Machine-learning estimates, not calculations

surrogate r2SCAN+rVV10 predicts that FeAl<sub>6</sub> (100) on Pb (110) has a work of separation W<sub>sep</sub> of 1.21 J/m².
surrogate r2SCAN+rVV10 gives FeAl<sub>6</sub> (001) on Cu<sub>2</sub>SiS<sub>3</sub> (010) (remark: this method failed a lab check: work of separation) a work of separation W<sub>sep</sub> of 1.15 J/m².
surrogate r2SCAN+rVV10 gives P63/mmc Ru2B3(10-10) on Fm-3m VH2(110) a work of separation W<sub>sep</sub> of 3.73 J/m².
surrogate r2SCAN+rVV10 predicts that Gd<sub>3</sub>BiO<sub>3</sub> (100) on SrSnO<sub>3</sub> (010) has a work of separation W<sub>sep</sub> of 2.05 J/m².